Surrogate-model predictions

Formula  Space group  Case  Functional  Result
bixbyite In2O3  -  Cl atom occupying an O site paired with P at an In site  estimated HSE06  defect-pair binding energy for Cl_O(+1) + P_In(0) → Cl_O–P_In(+1) 0.73 eV
2H-MoS2  P63/mmc  vacant S site paired with substitutional N on the S site at nearest-neighbour distance  surrogate HSE06  pair binding energy (N_S(-1) + v_S(-1) → N_S–v_S(-2)) -0.07 eV
4H-SiC  -  nearest-neighbor pair of a N atom at an interstitial site and an extra, interstitial Cl atom  surrogate HSE06  complex binding energy for total charge -2 0.76 eV
germanium  -  Li_i-Li_i complex  ML-predicted HSE06  association energy for Li_i(+1) + Li_i(+1) + 2 e⁻ → Li_i–Li_i(0) 0 eV